# Machine-learning estimates for known or invented materials (not calculations)

According to ML-HSE06, Y<sub>3</sub>HgAlS<sub>7</sub> (P6<sub>3</sub>) has a clamped-ion dielectric permittivity ε(∞) of 6.39.
According to ML-r2SCAN, Mn<sub>5</sub>As<sub>4</sub> (P-43m) has a plasma frequency ω<sub>p</sub> of 2.28 eV.